# A fitted model's guesses for possibly hypothetical materials

ML-r2SCAN with HSE06's shift gives non-crystalline HfO2–Ta2O5 (94.2 mol% HfO2, 5.8 mol% Ta2O5) (remark: a learned potential made the glass; this method failed a lab check) an estimated Tauc bandgap Eg of 5.11 eV.
ML-r2SCAN with HSE06's shift predicts that non-crystalline SiO2–Nb2O5–P2O5 (62.1 mol% SiO2, 26.2 mol% Nb2O5, 11.7 mol% P2O5) (remark: a learned potential made the glass; this method failed a lab check) has an estimated Tauc bandgap Eg of 4.52 eV.